Q: What does ML-r2SCAN+rVV10 give for a (113) slab of BiInS3 (#40)?
A: The VBM depth below vacuum is 6.0 eV.

Q: What does ML-HSE06 hybrid DFT give for W on Ta's site in Ba5Ta4O15 (P-3m1) (remark: further charges may be stable)?
A: The (+1/0) donor level above the valence band is 3.8 eV.